Estimated by a model fitted to DFT

crystal; theory; remark; work of separation W_sep [J m-2]
cubic CoAl2O4(100) with a cubic CuI(100) overlayer; ML-estimated r2SCAN+rVV10; -; 1.01
Fm-3m Pt(100) on Pm-3m HfIr3(111); ML-estimated r2SCAN+rVV10; -; 4.97
hcp Os(10-10) with a tetragonal MoSi2(001) overlayer; ML-estimated r2SCAN+rVV10; -; 4.97
L10 MnPt(101) with a hexagonal Zr(0001) overlayer; ML-estimated r2SCAN+rVV10; -; 4.07
hexagonal Na3Sb(10-10) with a trigonal SrSb2O6(11-20) overlayer; ML-estimated r2SCAN+rVV10; -; 1.21
Pm-3m ZrRh3(110) on Fd-3m ZnAl2O4(100); ML-estimated r2SCAN+rVV10; this method failed a lab check: work of separation; 3.31
cubic LaP(100) with a fcc Pd(100) overlayer; ML-estimated r2SCAN+rVV10; this method failed a lab check: work of separation; 2.87
tetragonal AgGaSe2(101) with a fcc Co(110) overlayer; ML-estimated r2SCAN+rVV10; this method failed a lab check: work of separation; 2.22